Machine-learning estimates, not calculations

[ML-r²SCAN+rVV10] rhombohedral LaCuO2(01-12) on an orthorhombic Bi2O2S(110) substrate: ideal work of separation = 0.96 J m-2
[ML-r²SCAN+rVV10] tetragonal Pt2Si(112) on a bcc Cr(100) substrate: ideal work of separation = 3.45 J m-2
[ML-r²SCAN+rVV10] face-centered cubic Pt(100) on a cubic Ge(100) substrate (remark: this method failed a lab check: work of separation): ideal work of separation = 4.37 J m-2
[ML-r²SCAN+rVV10] cubic VN(100) on a hexagonal LiPd(10-10) substrate: ideal work of separation = 2.12 J m-2
[ML-r²SCAN+rVV10] hexagonal MoC(10-10) on an orthorhombic SiS2(010) substrate (remark: this method failed a lab check: work of separation): ideal work of separation = 0.38 J m-2
[ML-r²SCAN+rVV10] Cmcm CaSO4(100) on Fm-3m HfO2(111): ideal work of separation = 0.89 J m-2
[ML-r²SCAN+rVV10] CsCl-type YAg(110) on a delafossite PtCoO2(01-12) substrate: ideal work of separation = 3.31 J m-2
[ML-r²SCAN+rVV10] AgMg(110) on NaTaO3(120) (orthorhombic perovskite structure) (remark: this method failed a lab check: a work of adhesion's change between two substrates): ideal work of separation = 0.73 J m-2